Machine-learning estimates (not simulated directly)

formula & method & remark & energy of formation (E_form) [eV per atom] \\
\hline
Ga2Se18Si20Te60 glass & ML-r2SCAN+D3 & a learned potential made the glass & -0.04 \\
amorphous Ta66Se34 oxide & ML-DFT (r2SCAN) & a learned potential made the glass & -2.43 \\
Si0.63Al0.29Y0.08O1.815 glass & ML-DFT (r2SCAN) & a learned potential made the glass & -3.03 \\
amorphous Al46C36Hf18 oxynitride with 5% N & ML-DFT (r2SCAN) & a learned potential made the glass & -2.83 \\